A fitted model's guesses for possibly hypothetical materials (not first-principles results)

| Formula | Symmetry | Case | Theory | Remark | Result |
|---|---|---|---|---|---|
| Ca2SiO4 | C2/c | - | ML-HSE06 hybrid DFT | - | estimated band gap 6.08 eV |
| LaNi4In | F-43m, No. 216 | - | ML-r2SCAN meta-GGA | - | formation energy per atom -0.25 eV/atom |
| Ta | Im-3m | dilute Ru solute | ML-r2SCAN meta-GGA | - | solution energy E_sol (elemental solute reference) -1.34 eV |
| Ti5Si3 | I4/mcm, No. 140 | (001) slab | ML-r2SCAN meta-GGA | - | surface energy 2.11 J/m^2 |
| Ca3CoTlO6 | C2/c, No. 15 | - | ML-r2SCAN+U | - | bulk elastic modulus 120 GPa |
| Tl3ZnCl5 | I4/mcm, No. 140 | - | ML-r2SCAN meta-GGA | - | clamped-ion permittivity ε∞ computed with the r2SCAN functional 4.01 |
| RaZn3Ni2As2O11 | Pm | at 300 K | ML-r2SCAN+rVV10 | - | kL (no isotope scattering) 2.71 W/m·K |
| YCrSe2 | C2/m, No. 12 | (40-1) slab | ML-r2SCAN+rVV10 | - | surface energy 0.61 J/m^2 |
| Ba2CaTe3 | P-3m1, No. 164 | Sc substitutional on Ca | ML-r2SCAN+rVV10 with HSE06 band edges | further charges may be stable | (+/0) CTL above the VBM 1.93 eV |
| monolayer SnS2 on Ti(10-10) | - | - | ML-r2SCAN+rVV10 with HSE06 band edges | this method failed a lab check | n-type Schottky barrier height 0.68 eV |
| Mn9Co7 | Pmm2, No. 25 | - | ML-r2SCAN meta-GGA | - | bulk elastic modulus 145 GPa |
| CuBTeSe | Cc, No. 9 | - | ML-HSE06+D3 | - | estimated band gap 1.91 eV |
| Pnma SrH2(011) on R-3m NaN3(01-12) | - | - | ML-r2SCAN+rVV10 with HSE06 band edges | - | valence band offset ΔEv (positive if lower in NaN3) 1.05 eV |
| amorphous Zn41Zr40Ta19 oxide | - | - | ML-r2SCAN with HSE06's shift | a learned potential made the glass; this method failed a lab check | estimated Eg (Tauc) 4.78 eV |
| PbRu3 on amorphous ZrO2 with 7 O/nm² between them | - | - | ML-r2SCAN meta-GGA | a learned potential made the glass | work of separation W_sep without relaxation 2.04 J/m^2 |
| NiAl (110)–LiTaO3 (10−10) interface | - | - | ML-r2SCAN+rVV10 with HSE06 band edges | - | n-type Schottky barrier height 1.10 eV |